Estimates, from a fitted model

Table. ML-estimated volume per atom [Å³/atom].
HS3N5ClO: 15.18
W2Cl4C2P2O9I2: 21.6
Sb₁.₉₆₉Cr₀.₀₃₁O₃: 16.64
Br₃H₁₂LaO₆: 12.55
Ba3Y0.2Bi0.8Ru2O9: 14.90
Fe₂NaO₅Sc: 11.24
Rb6Ca4Cu12Se13: 23.4
EuAl2PdCl12: 27.5
Au0.85Ni0.15: 16.05
AuH₆Na (space group R3̄m): 11.24
Ce₂PrSi₂: 26.4
RbCoP2O7: 13.41
Cs₃P₂H₁₀CCl₂O₁₁: 14.40
Ga₃HoN₄O₁₂: 12.56
Ba₄Dy₂O₁₇Ta₄: 14.61
AsFKO₄Rh: 14.24
I₃O₁₂PrRb₂Zr: 17.54
MnSeV: 16.00
AsH7C4SCl2O2: 12.75
B₂F₃In₃O₆: 11.58
C₄GaNaO₈ (space group Cmcm): 11.93
Ba₂FeO₅Sc: 15.45
Ca₂HfO₆Si (space group C2/m): 11.34
Cs₃GeNi₃: 33.9